Estimated by a model fitted to DFT

compound	method	remark	work of separation per unit area [J/m^2]
I4/mmm Y2BiO2(101) grown on Cmcm CrB(010)	ML-predicted r²SCAN+rVV10	-	1.86
R3m Sb2TeSe2(0001) grown on I4_1/a BaMoO4(112)	ML-predicted r²SCAN+rVV10	-	0.31
Pm-3m VTc(110) grown on Fddd SrN6(011)	ML-predicted r²SCAN+rVV10	this method failed a lab check: work of separation	2.18
P6/mmm TiB2(0001) grown on R-3m B6As(0001)	ML-predicted r²SCAN+rVV10	this method failed a lab check: work of separation	5.59
Fm-3m Ni(111) grown on P4_2/nmc Nb4O5(201)	ML-predicted r²SCAN+rVV10	-	2.77
Fd-3m TiW(110) [bcc (110)] grown on R-3m Y2C(0001)	ML-predicted r²SCAN+rVV10	-	2.76
P4/mmm NbIr(100) grown on I-42d MgSiAs2(100)	ML-predicted r²SCAN+rVV10	this method failed a lab check: work of separation	3.16
I-42d CuInS2(101) on Immm RbO(001)	ML-predicted r²SCAN+rVV10	-	0.37
Fm-3m LaMg3(110) grown on Fm-3m Ac(111)	ML-predicted r²SCAN+rVV10	-	1.49
Pm-3n Nb3Sn(100) grown on P6_3/mmc MnAs(10-10)	ML-predicted r²SCAN+rVV10	-	2.57
I4/mcm Nb5Si3(100) grown on P4_132 Nb3Al2C(100)	ML-predicted r²SCAN+rVV10	-	3.92
Im-3m W(110) grown on I-42d AgInTe2(001)	ML-predicted r²SCAN+rVV10	this method failed a lab check: work of separation	2.37